| Crystal | Space group | Functional | Result |
|---|---|---|---|
| CrOF₄ | P2₁2₁2₁, orthorhombic | ML-r²SCAN+rVV10 | effective mass of a hole (m*_h) 24 m0 |
| Li5Mn2Ta3O10 | C2/c | ML-r²SCAN+U | bulk modulus 127 GPa |